## Be/6H-SiC(0001)
ML-r²SCAN results
interface energy per unit area: 2.05 J m⁻²